| Formula | Method | Remark | Static dielectric constant |
|---|---|---|---|
| silicon zirconium oxide glass (Si0.6Zr0.4O2) | ML-r2SCAN | a learned potential made the glass | 8.5 |